Approximate values from a learned model for real and hypothetical materials

[ML-r2SCAN] Ag(AsF4)F [C2/c]: estimated direct band gap deformation potential ∂Eg,dir/∂ln V = 0.1 eV
[ML-r²SCAN+U] CaScGaNi2GeO8 [P1, #1]: estimated direct band gap deformation potential ∂Eg,dir/∂ln V = -3.3 eV
[ML-r2SCAN] Rb2CO3 [P21/c]: estimated direct band gap deformation potential ∂Eg,dir/∂ln V = -5.6 eV
[ML-r²SCAN+rVV10] Sn3GeTe4 [Pm, #6]: estimated direct band gap deformation potential ∂Eg,dir/∂ln V = 2.7 eV
[ML-r²SCAN+rVV10] Cd10H19NO6 [P1, #1]: estimated direct band gap deformation potential ∂Eg,dir/∂ln V = -0.2 eV
[ML-r²SCAN+rVV10] C11H12FIN4O3 [P1, #1]: estimated direct band gap deformation potential ∂Eg,dir/∂ln V = 1.2 eV
[ML-r2SCAN] TlBaF5 [C2/c, #15]: estimated direct band gap deformation potential ∂Eg,dir/∂ln V = -3.2 eV
[ML-r2SCAN] BiCuO2 [P6_3/mmc, #194]: estimated direct band gap deformation potential ∂Eg,dir/∂ln V = -1.6 eV
[ML-r²SCAN+rVV10] O10H10Br8N2Sn [P-1, #2]: estimated direct band gap deformation potential ∂Eg,dir/∂ln V = 0.4 eV
[ML-r2SCAN] SnF2 [P4_12_12, #92]: estimated direct band gap deformation potential ∂Eg,dir/∂ln V = 0.8 eV
[ML-r²SCAN+rVV10] Tl2SbCl3F2 [P-1]: estimated direct band gap deformation potential ∂Eg,dir/∂ln V = 1.9 eV
[ML-r²SCAN+rVV10] TlYP2S7 [C222, #21]: estimated direct band gap deformation potential ∂Eg,dir/∂ln V = 1.4 eV
[ML-r2SCAN] RbBCl4 [P4_2/nmc, #137]: estimated direct band gap deformation potential ∂Eg,dir/∂ln V = -1.0 eV
[ML-r2SCAN] CaOs2O6 [Pmc2_1, #26]: estimated direct band gap deformation potential ∂Eg,dir/∂ln V = 1.1 eV
[ML-r2SCAN] AcRhO3 [Pnma, #62]: estimated direct band gap deformation potential ∂Eg,dir/∂ln V = -1.0 eV
[ML-r2SCAN] La3PTe3 [Pmn21]: estimated direct band gap deformation potential ∂Eg,dir/∂ln V = 2.6 eV